Read every value below as a machine-learned estimate of what the stated method would give, not as a calculation or measurement. Some random noise has been added.

Turning to Ru at an interstitial site at the plane of contact between Au (fcc) and Ge(001) (remark: an idealized interface), the ML-DFT-r2SCAN bulk-to-interface segregation energy amounts to -1.3 eV.
For the (N(i)–H(i)) defect complex in o-hafnium dioxide (No. 29), we find the ML-DFT-HSE06 binding energy (positive if they attract) (between neutral defects) to be 4.60 eV.
ML-DFT-HSE06 | a Co-on-Si substitution neighboring a Pd-on-Ge substitution in zincblende Si0.5Ge0.5 (modeled as an ordered alloy) | binding energy E_b (neutral defects, positive means attraction) | about 0.5 eV
The predicted binding energy (positive if they attract) (between neutral defects) for the Mnᵢ-Re_Si complex in diamond cubic Si, using ML-DFT-HSE06, is 1.8 eV.
ML-DFT-r2SCAN dopant segregation energy for the NiAs$_2$ (relaxed from COD 9012572)/Si(001) heterointerface hosting a single In atom replacing Si (remark: an idealized interface): -0.8 eV.
Property: relaxed work of separation (impurity left on the energetically preferred surface); system: B-terminated ZrB$_2$(0001) (aluminium diboride type) coated with Pb(111), with B impurities at 6.4e14 cm⁻² at the boundary (remark: not checked against measurements); ML-DFT-r2SCAN value: 0.41 J/m2.
What does ML-DFT-HSE06 give for the complex binding energy (neutral defects, positive means attraction) of In on Al's site next to interstitial Pt in wurtzite AlN (P63mc)? 0.8 eV.
Entry for an interface holding 1.4e15 Mn atoms per square centimetre between Y(0001) and TaN(10$\bar{1}$1) (ε-TaN structure) (remark: not checked against measurements): ML-DFT-r2SCAN work of adhesion (energy per area to part the interface into relaxed surfaces, leaving the impurity where the energy is lower) = 3.7 J/m2.
